ML estimates for materials that may not exist (not first-principles results)

Task: estimate the ML-r2SCAN meta-GGA result for the Hf-Ni-Pd-Ga compound Hf₂Ni₃PdGa₂ [Pn-3m].
Answer: Fermi-level density of states 0.64 per eV per atom

Task: estimate the ML-r2SCAN meta-GGA result for BaIn₄Se₇ (barium indium selenide) [P-6m2].
Answer: second-order elastic constant C12 28 GPa

Task: estimate the ML-r2SCAN meta-GGA result for La3Au2Ga9 [P-31m].
Answer: ε2^inter(1 eV) 44.3

Task: estimate the ML-r2SCAN meta-GGA result for the Sr-Cu-Zn compound Sr₂CuZn₂ [C2/m].
Answer: reflectance at a wavelength of 550 nm 66.2 %

Task: estimate the ML-r²SCAN+rVV10 result for As1 I5 Ra4 [C2/m].
Answer: mean atomic volume 50.0 Å³ per atom

Task: estimate the ML-r²SCAN+U result for Ni₂ScTaO₆ (nickel scandium tantalum oxide) [R3].
Answer: bandgap pressure coefficient αP 0 meV/GPa

Q: What does ML-r2SCAN meta-GGA give for a neutral vacant iridium site in Y₂Ir₄CuSi₃ (yttrium iridium copper silicide) [P-4m2] (Ir-rich)?
A: The Δμ_tot is 0.00 μ_B.

Task: estimate the ML-r2SCAN meta-GGA result for the Hf-Mn-Al compound Hf₃Mn₈Al [Cm].
Answer: second-order elastic constant C44 81.3 GPa

Q: What does ML-r2SCAN meta-GGA give for beryllium fluoride (BeF₂) [Ibam]?
A: The maximum phonon frequency is 1034 1/cm.

Task: estimate the ML-r2SCAN meta-GGA result for Sc2TiIr3 [Immm].
Answer: mean interband ε″ (800–2500 nm) 28.4

Q: What does ML-r2SCAN meta-GGA give for Mn2 P3 Pt5 Zn3 [P-62m]?
A: The unscreened plasma energy of the conduction electrons is 3.10 eV.

Task: estimate the ML-r2SCAN meta-GGA result for the Pd-Au-Al compound Pd₃Au₂Al₄ [C2/m].
Answer: energy of the lowest-lying plasmon 16.9 eV